Estimates, from a fitted model

Columns: ML-estimated energy gap [eV]; ML-estimated volume per atom V₀ [Å³]; ML-estimated Debye characteristic temperature [K]; ML-estimated enthalpy of formation [eV/atom]
SrTiSb2O8: 3.3 13.83 410 -2.35
Ba5Ga4Te4S7: 2.2 29.6 200 -1.57
Y0.12BeCr1.88O4: 3.2 9.23 740 -2.66
ordered In0.25Al0.75N: 4.0 11.52 690 -1.22
CsPbI1.9Br1.1: 2.0 43.1 110 -1.20
Ba3LuP6ClO19: 7.3 14.57 370 -2.99
SnSO: 2.4 17.79 310 -1.17
K13P4N10I3 [Fm-3m, #225]: 3.1 22.7 250 -0.85